# Machine-learning estimates for real and hypothetical materials (not first-principles results)

Task: estimate the ML-r²SCAN result for tetragonal TiPt$_5$Ga (No. 123).
Answer: reflectance at 550 nm 63.2 %

Task: estimate the ML-r²SCAN result for orthorhombic NbGe (No. 19).
Answer: reflectance at 550 nm 50.5 %

Task: estimate the ML-r²SCAN result for YCu4Si3RhAu3 (Cm).
Answer: reflectance at 550 nm 52.1 %

Task: estimate the ML-r²SCAN result for orthorhombic Mg$_3$Ga$_2$Cu$_2$Pd$_{14}$Pt$_3$ (No. 47).
Answer: reflectance at 550 nm 62.0 %

Q: What does ML-r²SCAN give for orthorhombic Ta$_{15}$Ti$_{12}$In$_6$Si$_4$Ni$_{10}$ (No. 62)?
A: The reflectance at 550 nm is 54.2 %.

Q: What does ML-r²SCAN give for LaAuZn (P-6m2)?
A: The reflectance at 550 nm is 62.3 %.

Task: estimate the ML-r²SCAN result for monoclinic Sr$_2$Mn$_2$N$_3$ (No. 12).
Answer: reflectance at 550 nm 33.0 %

Q: What does ML-r²SCAN give for Pd5NiFe (P4/mmm)?
A: The reflectance at 550 nm is 65.9 %.

Task: estimate the ML-r²SCAN result for Ti2RhSi2 (P4/mbm).
Answer: reflectance at 550 nm 51.6 %

Task: estimate the ML-r²SCAN result for cubic Sr$_2$ScRhO$_6$ (No. 225).
Answer: reflectance at 550 nm 14.7 %

Q: What does ML-r²SCAN give for cubic Nb$_7$Ge (No. 200)?
A: The reflectance at 550 nm is 61.1 %.

Q: What does ML-r²SCAN give for monoclinic NaZn$_2$Cr$_{14}$Pd$_{13}$Au$_7$ (No. 15)?
A: The reflectance at 550 nm is 53.7 %.

Task: estimate the ML-r²SCAN result for orthorhombic NbMnP (No. 62).
Answer: reflectance at 550 nm 54.1 %

Q: What does ML-r²SCAN give for monoclinic Ca$_3$Mg$_5$Al$_3$In$_5$ (No. 8)?
A: The reflectance at 550 nm is 66.4 %.

Task: estimate the ML-r²SCAN result for Ti2MgC (R3m).
Answer: reflectance at 550 nm 43.4 %

Task: estimate the ML-r²SCAN result for monoclinic Hf$_4$AuSb (No. 12).
Answer: reflectance at 550 nm 51.6 %

Q: What does ML-r²SCAN give for tetragonal ZnTa$_8$ (No. 139)?
A: The reflectance at 550 nm is 55.2 %.

Q: What does ML-r²SCAN+U give for tetragonal NiRhSe$_4$ (No. 109)?
A: The reflectance at 550 nm is 54.3 %.

Task: estimate the ML-r²SCAN result for orthorhombic Al$_4$Ni$_3$Au (No. 25).
Answer: reflectance at 550 nm 49.6 %

Q: What does ML-r²SCAN give for monoclinic MgAg$_2$Ga$_8$ (No. 12)?
A: The reflectance at 550 nm is 74.9 %.

Task: estimate the ML-r²SCAN result for rhombohedral Y$_8$RhIr$_3$Au$_4$ (No. 166).
Answer: reflectance at 550 nm 48.6 %

Task: estimate the ML-r²SCAN result for monoclinic VPd$_2$Cu$_2$ (No. 12).
Answer: reflectance at 550 nm 62.4 %

Task: estimate the ML-r²SCAN result for NiCo3In4 (I4/mmm).
Answer: reflectance at 550 nm 46.7 %

Task: estimate the ML-r²SCAN result for cubic CoIr$_7$ (No. 225).
Answer: reflectance at 550 nm 74.1 %